# Surrogate-model predictions (not first-principles results)

* amorphous Si52Ca22La14B12 oxynitride with 37% N: ML-r²SCAN+rVV10 (remark: a learned potential made the glass) Young's modulus 92 GPa
* film of KF (100) on La2Si2O7 (001): ML-r²SCAN+rVV10 (remark: this method failed a lab check) separation work 0.61 J m⁻²
* Nb3SnC2 (space group P63/mmc): ML-r2SCAN meta-GGA enthalpy of formation -0.51 eV/atom
* monolayer BiOI on Ni(111): ML-r²SCAN+rVV10 W_ad (unrelaxed) 0.68 J m⁻²
* Co5Au2 (space group C2/m), (31-1) surface: ML-r2SCAN meta-GGA surface energy γ 1.52 J m⁻²
* Ni2TaAl (space group P63/mmc, #194): ML-r2SCAN meta-GGA Drude plasma frequency 2.61 eV
* Cu3O2(SeO4) (space group C2, #5): ML-r²SCAN+U enthalpy of formation -0.73 eV/atom
* Ga3GeSb2Te6Pt10 (space group P-31m, #162): ML-r2SCAN meta-GGA bulk modulus B 92 GPa
* Ni4Ga2Ge5(02-21) surface (space group R-3m, #166): ML-r2SCAN meta-GGA work function φ 4.60 eV
* MnFe5Co2 (space group P4/mmm, #123): ML-r2SCAN meta-GGA Drude plasma frequency 5.26 eV
* Ta3S5 (space group P1): ML-r2SCAN meta-GGA predicted bandgap energy 0.00 eV
* MgCl2 (0001)/trigonal SiO2 (01-11) junction: ML-r²SCAN+rVV10 with HSE06 band edges valence band step from SiO2 to MgCl2 1.01 eV